{"formula": "orthorhombic Nb₂LaC₂", "sg": "Immm", "xc": "ML-DFT-r2SCAN", "electron-phonon resistivity at 300 K [micro-ohm cm]": 30}
{"formula": "Th3Al4C6", "sg": "R-3m", "xc": "ML-DFT-r2SCAN", "electron-phonon resistivity at 300 K [micro-ohm cm]": 68}
{"formula": "CaSi3", "sg": "I4/mmm", "xc": "ML-DFT-r2SCAN", "electron-phonon resistivity at 300 K [micro-ohm cm]": 30}
{"formula": "Sc10BiSe2S6", "sg": "P-4m2", "xc": "ML-DFT-r2SCAN", "electron-phonon resistivity at 300 K [micro-ohm cm]": 71}
{"formula": "monoclinic Ga₂Pt₄Ni₃", "sg": "C2/m", "xc": "ML-DFT-r2SCAN", "electron-phonon resistivity at 300 K [micro-ohm cm]": 17}
{"formula": "triclinic Al₂NbTi₄N₄", "sg": "P1", "xc": "ML-DFT-PBEsol", "electron-phonon resistivity at 300 K [micro-ohm cm]": 40}
{"formula": "orthorhombic PtCa₂Ge", "sg": "Amm2", "xc": "ML-DFT-r2SCAN", "electron-phonon resistivity at 300 K [micro-ohm cm]": 45}
{"formula": "monoclinic Sn₂CoLa₄", "sg": "C2/m", "xc": "ML-DFT-r2SCAN", "electron-phonon resistivity at 300 K [micro-ohm cm]": 220}
{"formula": "hexagonal Al₃AgHo₃Ge₂", "sg": "P6̄2m", "xc": "ML-DFT-r2SCAN", "electron-phonon resistivity at 300 K [micro-ohm cm]": 41}
{"formula": "tetragonal Sn₃CsBa", "sg": "I4mm", "xc": "ML-DFT-r2SCAN", "electron-phonon resistivity at 300 K [micro-ohm cm]": 76}
{"formula": "NiCd2", "sg": "I4/mmm", "xc": "ML-DFT-r2SCAN", "electron-phonon resistivity at 300 K [micro-ohm cm]": 7}
{"formula": "TbAuGe4", "sg": "F-43m", "xc": "ML-DFT-PBEsol", "electron-phonon resistivity at 300 K [micro-ohm cm]": 59}
{"formula": "orthorhombic AlPdLu", "sg": "Pnma", "xc": "ML-DFT-r2SCAN", "electron-phonon resistivity at 300 K [micro-ohm cm]": 26}
{"formula": "orthorhombic Al₃CuLa", "sg": "Fmmm", "xc": "ML-DFT-PBEsol", "electron-phonon resistivity at 300 K [micro-ohm cm]": 22}
{"formula": "hexagonal AgZr₅Sb₃", "sg": "P6₃/mcm", "xc": "ML-PBEsol with spin–orbit coupling", "electron-phonon resistivity at 300 K [micro-ohm cm]": 53}
{"formula": "rhombohedral Ca₉Sc₄N₃", "sg": "R3̄m", "xc": "ML-DFT-r2SCAN", "electron-phonon resistivity at 300 K [micro-ohm cm]": 25}
{"formula": "trigonal Cu₂OsSc₃", "sg": "P3̄m1", "xc": "ML-DFT-r2SCAN", "electron-phonon resistivity at 300 K [micro-ohm cm]": 22}
{"formula": "tetragonal GaPd₂Al₂", "sg": "P4/nmm", "xc": "ML-DFT-r2SCAN", "electron-phonon resistivity at 300 K [micro-ohm cm]": 14}
{"formula": "orthorhombic Au₂Ca₆Si₉", "sg": "Fmmm", "xc": "ML-DFT-r2SCAN", "electron-phonon resistivity at 300 K [micro-ohm cm]": 57}
{"formula": "Cu3GeS4", "sg": "Fmmm", "xc": "ML-DFT-r2SCAN", "electron-phonon resistivity at 300 K [micro-ohm cm]": 48}
{"formula": "Sr7Nb2CoPt28", "sg": "Cccm", "xc": "ML-DFT-r2SCAN", "electron-phonon resistivity at 300 K [micro-ohm cm]": 40}
{"formula": "tetragonal CoTiU", "sg": "I4/mmm", "xc": "ML-DFT-PBEsol", "electron-phonon resistivity at 300 K [micro-ohm cm]": 51}
{"formula": "orthorhombic In₂₅Mg₃Ca₂S₄₀", "sg": "Imma", "xc": "ML-DFT-PBEsol", "electron-phonon resistivity at 300 K [micro-ohm cm]": 74}
{"formula": "orthorhombic Ga₄V₃", "sg": "Immm", "xc": "ML-DFT-r2SCAN", "electron-phonon resistivity at 300 K [micro-ohm cm]": 39}
{"formula": "monoclinic Al₄MnUHf₃C₈", "sg": "C2", "xc": "ML-DFT-r2SCAN", "electron-phonon resistivity at 300 K [micro-ohm cm]": 80}
{"formula": "rhombohedral SnKS₂", "sg": "R3̄m", "xc": "ML-DFT-PBEsol", "electron-phonon resistivity at 300 K [micro-ohm cm]": 72}
{"formula": "trigonal NbTi₂C₃", "sg": "P3̄m1", "xc": "ML-PBEsol with spin–orbit coupling", "electron-phonon resistivity at 300 K [micro-ohm cm]": 18}
{"formula": "Ba2MgPt", "sg": "R3m", "xc": "ML-DFT-PBEsol", "electron-phonon resistivity at 300 K [micro-ohm cm]": 43}
{"formula": "NbPd2In3", "sg": "I41/acd", "xc": "ML-DFT-r2SCAN", "electron-phonon resistivity at 300 K [micro-ohm cm]": 31}
{"formula": "CaAuSi3", "sg": "I4mm", "xc": "ML-DFT-r2SCAN", "electron-phonon resistivity at 300 K [micro-ohm cm]": 20}
{"formula": "tetragonal Nb₄PbO₆", "sg": "P4/mmm", "xc": "ML-DFT-r2SCAN", "electron-phonon resistivity at 300 K [micro-ohm cm]": 41}
{"formula": "tetragonal Au₂NiMo", "sg": "P4mm", "xc": "ML-DFT-r2SCAN", "electron-phonon resistivity at 300 K [micro-ohm cm]": 13}